A fitted model's guesses for materials that may not exist.

compound	space group	case	functional	remark	(+1/0) defect level above the top of the valence band [eV]
orthorhombic CuMgP	Pnma, orthorhombic	substitutional O on the P site	ML-hybrid DFT (HSE06)	further charges may be stable	0.38
KCdSb	P4/nmm	Zn on Cd's site	ML-hybrid DFT (HSE06)	further charges may be stable	0.01
Zr2O3S	P4/nmm	F on O's site	ML-DD-RSH-CAM	further charges may be stable	2.86
trigonal Zn3Ba4F14	P-3m1, trigonal	antisite F on the Ba sublattice	ML-DD-RSH-CAM	further charges may be stable	2.20
spinel Cr2ZnSe4	-	substitutional Tm on the Zn site	ML-r2SCAN with HSE06 band edges	further charges may be stable; 4f levels left out	1.37
monoclinic TiCO4	P21, monoclinic	C vacancy defect	ML-r2SCAN with HSE06 band edges	further charges may be stable	1.86
InAlP2	R3m	P on In's site	ML-DD-RSH-CAM	further charges may be stable	1.33
cubic NbGaBa2O6	Fm-3m, cubic	substitutional N on the O site	ML-hybrid DFT (HSE06)	further charges may be stable	1.42
Ba2MgGa2P4	C2/m	Al on Mg's site	ML-hybrid DFT (HSE06)	further charges may be stable	0.90
LaCuHf2N4	Cmcm	Nb on Hf's site	ML-hybrid DFT (HSE06)	further charges may be stable	0.85
monoclinic TaSn2YN4	C2/c, monoclinic	antisite Ta on the N sublattice	ML-r2SCAN+rVV10 with HSE06 band edges	further charges may be stable	0.77
monoclinic PbRbB5O9	P21/c, monoclinic	native B interstitial	ML-r2SCAN with HSE06 band edges	further charges may be stable	3.88
monoclinic ScN3O9	Cc, monoclinic	O vacancy defect	ML-hybrid DFT (HSE06)	further charges may be stable	1.16
trigonal V2HgAg2BaS8	P-3, trigonal	interstitial H	ML-hybrid DFT (HSE06)	further charges may be stable	1.13
tetragonal barium molybdate (BaMoO4)	I41/a, tetragonal	substitutional F on the O site	ML-r2SCAN with HSE06 band edges	further charges may be stable	3.96
orthorhombic SnTeSe	Pnma, orthorhombic	substitutional F on the Se site	ML-hybrid DFT (HSE06)	further charges may be stable	0.43